# A fitted model's guesses for real and hypothetical materials

With ML-r2SCAN+rVV10, we obtain for CoAl(110)/Pt₂Si(100) (remark: this method failed a lab check) a work of separation of 3.54 J/m^2.